Machine-learning estimates, not calculations

## AlAs, Mnᵢ-Zr_Al
ML-HSE06 results
binding energy of the complex (energy released on pairing) for Zr_Al⁰ + Mnᵢ⁰ -> (Zr_Al–Mnᵢ)⁰: 0.74 eV

## monoclinic ZrO₂, W_Zr-Si_Zr
ML-estimated HSE06 results
binding energy of the complex (energy released on pairing) for Si_Zr⁰ + W_Zr⁰ -> (Si_Zr–W_Zr)⁰: 0.13 eV